{"compound": "monoclinic CuAl(10-1) deposited on rhombohedral FeBO3(0001)", "method": "ML-r2SCAN+rVV10 with HSE06 band edges", "remark": "this method failed a lab check", "electron barrier height [eV]": 0.99}
{"compound": "tetragonal TiAl(001) deposited on rhombohedral LaCuO2(01-12)", "method": "ML-r2SCAN+rVV10 with HSE06 band edges", "remark": "this method failed a lab check", "electron barrier height [eV]": 1.05}
{"compound": "rhombohedral Ni3Se2(01-12) deposited on fluorite-type HgF2(111)", "method": "ML-r2SCAN+rVV10 with HSE06 band edges", "remark": "this method failed a lab check", "electron barrier height [eV]": -0.13}
{"compound": "hexagonal Y5Ge3(0001) deposited on orthorhombic perovskite NaMgF3(010)", "method": "ML-r2SCAN+rVV10 with HSE06 band edges", "remark": "this method failed a lab check", "electron barrier height [eV]": 1.71}
{"compound": "hexagonal V2AlC(0001) deposited on perovskite GdGaO3(100)", "method": "ML-r2SCAN+rVV10 with HSE06 band edges", "remark": "this method failed a lab check; 4f levels left out", "electron barrier height [eV]": 1.72}
{"compound": "hexagonal NbAu2(11-20) deposited on CdSb-type ZnAs(001)", "method": "ML-r2SCAN+rVV10 with HSE06 band edges", "remark": "this method failed a lab check", "electron barrier height [eV]": 0.80}
{"compound": "I4/m Ti5Te4(110) on R-3m KNdTe2(0001)", "method": "ML-r2SCAN+rVV10 with HSE06 band edges", "remark": "this method failed a lab check; 4f levels left out", "electron barrier height [eV]": 1.72}
{"compound": "tetragonal YSi2(001) deposited on tetragonal ZrO2(100), fit 3", "method": "ML-r2SCAN+rVV10 with HSE06 band edges", "remark": "this method failed a lab check", "electron barrier height [eV]": 1.27}
{"compound": "I4/mcm Co2B(110) on F-43m CdSe(111)A", "method": "ML-r2SCAN+rVV10 with HSE06 band edges", "remark": "this method failed a lab check", "electron barrier height [eV]": 0.10}
{"compound": "fcc Au(111) deposited on rhombohedral AlF3(01-12), fit 2", "method": "ML-r2SCAN+rVV10 with HSE06 band edges", "remark": "this method failed a lab check", "electron barrier height [eV]": 2.22}
{"compound": "body-centered tetragonal In(101) deposited on perovskite SrBiO3(010), fit 2", "method": "ML-r2SCAN+rVV10 with HSE06 band edges", "remark": "this method failed a lab check", "electron barrier height [eV]": 0.01}
{"compound": "monoclinic MoO2(10-1) deposited on cubic SiGe(110)", "method": "ML-r2SCAN+rVV10 with HSE06 band edges", "remark": "this method failed a lab check", "electron barrier height [eV]": 0.80}
{"compound": "hexagonal Be(0001) deposited on tetragonal CuAlS2(101)", "method": "ML-r2SCAN+rVV10 with HSE06 band edges", "remark": "this method failed a lab check", "electron barrier height [eV]": 1.68}
{"compound": "Fm-3m HoAs(100) on P63mc AlN(11-20)", "method": "ML-r2SCAN+rVV10 with HSE06 band edges", "remark": "this method failed a lab check; 4f levels left out", "electron barrier height [eV]": 2.78}
{"compound": "tetragonal YSi2(001) deposited on rhombohedral Bi2Te3(0001)", "method": "ML-r2SCAN+rVV10 with HSE06 band edges", "remark": "this method failed a lab check", "electron barrier height [eV]": -0.69}
{"compound": "Fm-3m Al(100) on Pnma SrSnO3(010), fit 2", "method": "ML-r2SCAN+rVV10 with HSE06 band edges", "remark": "this method failed a lab check", "electron barrier height [eV]": -0.09}